Machine-learning estimates, not calculations

ML-predicted HSE06 gives a Sn–Fe defect pair (Sn_Si–Fe_i) in beta-N4Si3 (No. 176) (remark: shallow levels aren't counted) an ε(+/0) − E_v of 2.94 eV.
ML-predicted HSE06 gives P on Al's site next to interstitial Cr in α-Al2O3 (R-3c) (remark: shallow levels aren't counted) an ε(0/-) − E_v of 5.63 eV.
estimated HSE06 predicts that a F–Ga defect pair (FO–GaSi) in zircon-type HfO4Si (remark: shallow levels aren't counted) has an ε(+/0) − E_v of 0.4 eV.
ML-predicted HSE06 predicts that a Cl–Cl defect pair (ClC–ClC) in 4H-CSi (No. 186) (remark: shallow levels aren't counted) has an ε(3+/2+) − E_v of 1.49 eV.